Machine-learning estimates, not calculations

We ran ML-predicted HSE06 on the F–Mg complex (F_As–Mg_Ga) in gallium arsenide (remark: shallow levels aren't counted) and found that its transition level above valence band (+1/0) is 0.95 eV.
We ran estimated HSE06 on Ca on Ga's site next to La on Ga's site in wurtzite GaN (P63mc) (remark: shallow levels aren't counted) and found that its transition level above valence band (+1/0) is 0.22 eV.
We ran estimated r2SCAN on S_i migration in bixbyite yttrium oxide (Ia-3) (neutral charge state) and found that its migration barrier is 1.32 eV.
When the B–vacancy complex (B_Zr–V_Zr) in monoclinic zirconia is calculated with ML-estimated HSE06, the binding energy (positive if they attract) (B_Zr(-1) + v_Zr(-4) → B_Zr–v_Zr(-5)) is 0.4 eV.